Surrogate-model predictions for real and hypothetical materials:

According to ML-DFT-r2SCAN, Pd4NiTe8 (space group F-43m) has an estimated band-gap energy of 0.00 eV.
At the ML model of the study of a defect (r2SCAN, against HSE06's band edges) level, interstitial O in CoSiO4 (space group I-4) (remark: further charges may be stable) shows a mid-gap defect formation energy in the most favourable chemical-potential limit of 2.17 eV.